Surrogate-model predictions

* F-43m SiC(110) on top of I2_13 Hg3S2Cl2(100): ML-estimated r2SCAN+rVV10 work of interfacial separation 1.74 J/m2
* R-3m HgIn(01-12) on top of Fm-3m YH2(111): ML-estimated r2SCAN+rVV10 work of interfacial separation 1.28 J/m2